Estimated by a model fitted to DFT

Q: What does ML-predicted HSE06 give for Be at the Hf position paired with Be at the Hf position (BeHf–BeHf) in monoclinic HfO$_2$ (space group #14)?
A: The association energy for (Be$_{Hf}$-Be$_{Hf}$)$^{-4}$ formed from Be$_{Hf}^{-2}$ + Be$_{Hf}^{-2}$ (energy released on pairing) is -0.43 eV.

Q: What does estimated HSE06 give for Mn at the Ga position paired with W at the Ga position (MnGa–WGa) in alpha-GaN (remark: shallow levels aren't counted)?
A: The transition level ε(0/+1) measured from the VBM is 2.44 eV.

Task: estimate the estimated HSE06 result for Ge at the Zn position paired with Y at the Zn position (GeZn–YZn) in zinc-blende ZnSe (space group #216) (remark: shallow levels aren't counted).
Answer: transition level ε(+1/+3) measured from the VBM 1.03 eV

Task: estimate the surrogate HSE06 result for As on O's site next to N on O's site in alpha-quartz SiO2 (space group P3221) (remark: shallow levels aren't counted).
Answer: transition level ε(-2/-1) measured from the VBM 5.29 eV

Q: What does ML-predicted HSE06 give for substitutional Cl paired with a Co interstitial defect (Cl$_{Si}$–Co$_{i}$) in c-Si?
A: The association energy for (Cl$_{Si}$-Co$_{i}$)$^{0}$ formed from Cl$_{Si}^{0}$ + Co$_{i}^{0}$ (energy released on pairing) is 1.33 eV.

Q: What does ML-HSE06 give for P at the Si position paired with a N interstitial defect (P$_{Si}$–N$_{i}$) in hafnon (HfSiO$_4$) (remark: shallow levels aren't counted)?
A: The transition level ε(-3/-1) measured from the VBM is 6.2 eV.

Task: estimate the ML-predicted r2SCAN result for interstitial Te (Te$_{i}$) diffusion in wurtzite ZnO (space group #186) (q = 0).
Answer: migration barrier 0.8 eV

Q: What does surrogate HSE06 give for Ga at the Al position paired with a Be interstitial defect (Ga$_{Al}$–Be$_{i}$) in wurtzite AlN (remark: shallow levels aren't counted)?
A: The transition level ε(0/+2) measured from the VBM is 3.79 eV.

Task: estimate the ML-HSE06 result for Al at the Zr position paired with a Li interstitial defect (Al$_{Zr}$–Li$_{i}$) in ordered Hf$_{0.5}$Zr$_{0.5}$O$_2$ (space group #7) (an ordered alloy).
Answer: association energy for (Al$_{Zr}$-Li$_{i}$)$^{-1}$ formed from Al$_{Zr}^{-1}$ + Li$_{i}^{0}$ (energy released on pairing) 0.63 eV

Task: estimate the ML-predicted r2SCAN result for diffusion of Ga-site Ni via Ga vacancies in β-Ga$_2$O$_3$ (space group #12) (q = -2).
Answer: migration barrier 2.28 eV

Q: What does ML-estimated HSE06 give for As at the In position paired with a vanadium interstitial defect in cubic InP (space group #216)?
A: The association energy for (As$_{In}$-vanadium$_{i}$)$^{0}$ formed from As$_{In}^{0}$ + vanadium$_{i}^{0}$ (energy released on pairing) is 1.09 eV.

Task: estimate the ML-estimated HSE06 result for Sc at the Mo position paired with Se at the S position (ScMo–SeS) in 2H-MoS$_2$ (remark: shallow levels aren't counted).
Answer: transition level ε(-2/-1) measured from the VBM 0.65 eV

Q: What does estimated HSE06 give for Ca on Sc's site next to Se on O's site in cubic Sc2O3 (space group Ia-3) (remark: shallow levels aren't counted)?
A: The transition level ε(+1/+3) measured from the VBM is 1.03 eV.

Q: What does ML-predicted HSE06 give for Si on Al's site next to interstitial Li in theta-Al2O3 (space group C2/m)?
A: The association energy for (Si$_{Al}$-Li$_{i}$)$^{+2}$ formed from Si$_{Al}^{+1}$ + Li$_{i}^{+1}$ (energy released on pairing) is -0.48 eV.

Task: estimate the ML-HSE06 result for Al at the In position paired with Be at the Zn position (AlIn–BeZn) in InGaZnO$_4$ (space group #10) (an ordered alloy) (remark: shallow levels aren't counted).
Answer: transition level ε(0/+1) measured from the VBM 0.39 eV

Task: estimate the ML-HSE06 result for a complex of a substitutional Zn impurity at the B site and a C interstitial defect in hexagonal BN (remark: shallow levels aren't counted).
Answer: transition level ε(-2/-1) measured from the VBM 4.95 eV